Machine-learning estimates, not calculations

1. Fm-3m Xe(111) on P21/m PbTi3O7(100): ML-r2SCAN+rVV10 ideal work of separation (W_sep) 0.21 J/m^2
2. 6H SiC(10-10) covered by tetragonal AuI(001): ML-r2SCAN+rVV10 ideal work of separation (W_sep) 0.84 J/m^2
3. orthorhombic LaRh(111) covered by TaN(10-10) (P-6m2): ML-r2SCAN+rVV10 ideal work of separation (W_sep) 2.13 J/m^2
4. B-ended VB2(0001) with a CuZn(110) overlayer: ML-r2SCAN+rVV10 (remark: this method has passed no lab check, and failed one on pairs that react) separation work 3.09 J/m^2
5. trigonal La2O2S(0001) covered by cubic YH2(110): ML-r2SCAN+rVV10 (remark: this method failed a lab check: work of separation) ideal work of separation (W_sep) 1.43 J/m^2
6. W(110) on Pd-ended PdCoO2(0001) (delafossite structure): ML-r2SCAN+rVV10 (remark: this method has passed no lab check, and failed one on pairs that react) separation work 6.04 J/m^2
7. tetragonal Mo5Si3(100) covered by cubic Ir(100): ML-r2SCAN+rVV10 ideal work of separation (W_sep) 5.68 J/m^2
8. Cmcm ScSi(010) on I-42d MgGeP2(110): ML-r2SCAN+rVV10 (remark: this method failed a lab check: work of separation) ideal work of separation (W_sep) 1.74 J/m^2
9. cubic ScAl3(100) covered by tetragonal TiAl(001): ML-r2SCAN+rVV10 ideal work of separation (W_sep) 4.86 J/m^2
10. brownmillerite Ba2In2O5(100) covered by hexagonal GdInO3(10-10): ML-r2SCAN+rVV10 ideal work of separation (W_sep) 2.16 J/m^2
11. Al(111) on GeO2(110) (rutile structure): ML-r2SCAN+rVV10 (remark: this method failed a lab check: a work of adhesion's change between two substrates) separation work 1.46 J/m^2
12. P6/mmm TiB2(10-11) on R-3m Bi4Se3(0001): ML-r2SCAN+rVV10 ideal work of separation (W_sep) 1.31 J/m^2